formula, theory, remark, dens. [g/cm^3]
amorphous As62W21Al9Ge8 oxide, ML-r2SCAN+rVV10, a learned potential made the glass, 4.38